Output of a DFT surrogate for known or invented materials (not calculations)

When a dilute Au dopant in face-centered cubic metallic rhodium is calculated with ML-r²SCAN, the heat of solution ΔH$_{sol}$ from the pure element is 0.8 eV.

When a dilute V solute in Al [Fm-3m] is calculated with ML-r²SCAN, the heat of solution ΔH$_{sol}$ from the pure element is -0.7 eV.

We ran ML-r²SCAN on a dilute Zn dopant in face-centered cubic palladium and found that its heat of solution ΔH$_{sol}$ from the pure element is -1.5 eV.

We ran ML-r²SCAN on a dilute Sn solute in Ta [Im-3m] and found that its heat of solution ΔH$_{sol}$ from the pure element is -0.4 eV.